Machine-learning estimates for materials that may not exist (not first-principles results)

ML-r²SCAN run on In2PdPt4Ga3 (space group P-4m2) finished: interband ε2 (3 eV) = 10.8
ML-r²SCAN run on ZrPd2Al2 (space group I4/mmm) finished: interband ε2 (3 eV) = 9.2
ML-r²SCAN run on MnFe12Ni12Rh2 (space group Pmm2) finished: interband ε2 (3 eV) = 16.2
ML-r²SCAN run on hexagonal intermetallic Zr3Sc3Ta4Ga6 (space group P6_3/mcm) finished: interband ε2 (3 eV) = 13.6
ML-r²SCAN run on orthorhombic intermetallic Sr3Pd2Cu2Co4 (space group Immm) finished: interband ε2 (3 eV) = 10.3
ML-r²SCAN run on hexagonal intermetallic CaAgIn (space group P-6m2) finished: interband ε2 (3 eV) = 5.43
ML-r²SCAN run on Ca6MgSn8Au (space group Amm2) finished: interband ε2 (3 eV) = 13.4
ML-r²SCAN run on orthorhombic intermetallic Nb5Ru6Cu (space group Immm) finished: interband ε2 (3 eV) = 31.8
ML-r²SCAN run on orthorhombic intermetallic TiCu2Al3 (space group Cmmm) finished: interband ε2 (3 eV) = 16.9
ML-r²SCAN run on YSc3Rh (space group Cmm2) finished: interband ε2 (3 eV) = 10.5
ML-r²SCAN run on monoclinic La3InO3 (lanthanum indium oxide) (space group C2/m) finished: interband ε2 (3 eV) = 5.46
ML-r²SCAN run on tetragonal intermetallic TaIr5Al4 (space group P4/mmm) finished: interband ε2 (3 eV) = 12.9
ML-r²SCAN run on tetragonal intermetallic Sc4Ni3Pd (space group P4/mmm) finished: interband ε2 (3 eV) = 9.8
ML-r²SCAN run on orthorhombic NiAuTe (nickel gold telluride) (space group Pnma) finished: interband ε2 (3 eV) = 12.5
ML-r²SCAN run on orthorhombic Ca2RhSi (calcium rhodium silicide) (space group Amm2) finished: interband ε2 (3 eV) = 7.41
ML-r²SCAN run on hexagonal intermetallic Y2Ga3Zn6 (space group P-62m) finished: interband ε2 (3 eV) = 19.8
ML-r²SCAN run on Hf4GaFe8Co2Si (space group Cmcm) finished: interband ε2 (3 eV) = 16.4
ML-r²SCAN run on orthorhombic intermetallic CrRh2 (space group Cmcm) finished: interband ε2 (3 eV) = 23.8
ML-r²SCAN run on rhombohedral intermetallic Ba2Y2Au3 (space group R-3m) finished: interband ε2 (3 eV) = 4.25
ML-r²SCAN run on monoclinic intermetallic Ba2Ca7Al8Ag15 (space group C2/m) finished: interband ε2 (3 eV) = 6.88
ML-r²SCAN run on cubic Ti2Al2AgAsRh2 (space group F-43m) finished: interband ε2 (3 eV) = 17.3
ML-r²SCAN run on hexagonal Sr2Au6GaAs (strontium gold gallium arsenide) (space group P6mm) finished: interband ε2 (3 eV) = 8.9
ML-r²SCAN run on orthorhombic intermetallic Ba3Ag2In9 (space group Immm) finished: interband ε2 (3 eV) = 12.4
ML-r²SCAN run on orthorhombic intermetallic Zr6In5La (space group Immm) finished: interband ε2 (3 eV) = 14.4